Surrogate-model predictions for real and hypothetical materials

When Na2Sr3ThS6 (C2/m) is calculated with ML-r²SCAN+rVV10, the electron effective mass m* is 0.65 m_e.
When RaBe3O4 (Pmm2) is calculated with ML-DFT (r2SCAN), the electron effective mass m* is 0.50 m_e.
When tetragonal B$_3$AsSe$_4$ (#91) is calculated with ML-DFT (r2SCAN), the electron effective mass m* is 0.55 m_e.
When RbMo2O13As3 (#15) is calculated with ML-r²SCAN+U, the electron effective mass m* is 6.3 m_e.
When orthorhombic SnRbGeSiP$_3$ (#21) is calculated with ML-r²SCAN+rVV10, the electron effective mass m* is 0.45 m_e.
When tetragonal Be$_4$SiO$_3$N$_2$ (#119) is calculated with ML-DFT (r2SCAN), the electron effective mass m* is 0.50 m_e.
When trigonal bismuth thorium iodide BiThI$_6$ (#162) is calculated with ML-r²SCAN+rVV10, the electron effective mass m* is 1.34 m_e.
When orthorhombic Mg$_3$V$_2$O$_8$ (magnesium orthovanadate) (#64) is calculated with ML-DFT (r2SCAN), the electron effective mass m* is 8.1 m_e.
We ran ML-r²SCAN+rVV10 on tetragonal mercury aluminum telluride HgAl$_2$Te$_4$ (#82) and found that its electron effective mass m* is 0.250 m_e.
We ran ML-DFT (r2SCAN) on Cs4Bi3O2F15 (Pmm2) and found that its electron effective mass m* is 1.30 m_e.
We ran ML-DFT (r2SCAN) on cubic AuAg$_3$SeS (#199) and found that its electron effective mass m* is 0.217 m_e.
When trigonal SrSb$_2$O$_6$ (strontium metaantimonate) (#162) is calculated with ML-DFT (r2SCAN), the electron effective mass m* is 0.42 m_e.
When monoclinic cesium barium lead selenide Cs$_2$BaPb$_2$Se$_4$ (#12) is calculated with ML-r²SCAN+rVV10, the electron effective mass m* is 0.42 m_e.
When TiNiTeO6 (#2) is calculated with ML-DFT (r2SCAN), the electron effective mass m* is 1.76 m_e.
When orthorhombic strontium scandium arsenide Sr$_3$Sc$_2$As$_4$ (#58) is calculated with ML-r²SCAN+rVV10, the electron effective mass m* is 1.07 m_e.
We ran ML-r²SCAN+rVV10 on monoclinic CoGeS$_3$ (#9) and found that its electron effective mass m* is 3.5 m_e.
We ran ML-r²SCAN+U on Ce4Ta3NbIr4O24 (P21) and found that its electron effective mass m* is 23.5 m_e.
When monoclinic silver chromium titanium sulfide AgCrTiS$_4$ (#10) is calculated with ML-DFT (r2SCAN), the electron effective mass m* is 0.80 m_e.
We ran ML-r²SCAN+rVV10 on orthorhombic Cd$_5$Zn$_{10}$Si$_{12}$As$_{26}$ (#72) and found that its electron effective mass m* is 0.240 m_e.
We ran ML-DFT (r2SCAN) on trigonal francium silver rhodium fluoride FrAgRhF$_6$ (#149) and found that its electron effective mass m* is 20.2 m_e.
We ran ML-DFT (r2SCAN) on triclinic Li$_6$Ca$_3$B$_4$O$_{12}$ (#2) and found that its electron effective mass m* is 0.67 m_e.
When triclinic copper iodide CuI$_4$ (#1) is calculated with ML-r²SCAN+rVV10, the electron effective mass m* is 1.19 m_e.
We ran ML-r²SCAN+U on Rb3Sr2Re2Br13O3 (I4/mmm) and found that its electron effective mass m* is 6.6 m_e.
We ran ML-r²SCAN+rVV10 on tetragonal Be$_4$TeS$_3$ (#121) and found that its electron effective mass m* is 0.40 m_e.
We ran ML-DFT (r2SCAN) on cubic magnesium platinum sulfide Mg$_{15}$PtS$_{16}$ (#229) and found that its electron effective mass m* is 1.98 m_e.
When triclinic O$_{26}$H$_{34}$Br$_2$N$_2$ (#2) is calculated with ML-r²SCAN+rVV10, the electron effective mass m* is 3.0 m_e.
We ran ML-DFT (r2SCAN) on tetragonal ruthenium beryllium silicide RuBeSi (#107) and found that its electron effective mass m* is 0.61 m_e.
When Ba5Si2As6 (Pbam) is calculated with ML-r²SCAN+rVV10, the electron effective mass m* is 0.37 m_e.
We ran ML-DFT (r2SCAN) on Sr3CrSn2S2O16 (P21/c) and found that its electron effective mass m* is 28 m_e.
When monoclinic NbTaCs$_2$Br$_8$O$_2$ (#4) is calculated with ML-r²SCAN+rVV10, the electron effective mass m* is 4.2 m_e.
When trigonal Y$_2$H$_2$Br$_3$Cl (#156) is calculated with ML-r²SCAN+rVV10, the electron effective mass m* is 1.86 m_e.
When orthorhombic Y$_2$OTe$_2$ (#62) is calculated with ML-r²SCAN+rVV10, the electron effective mass m* is 0.65 m_e.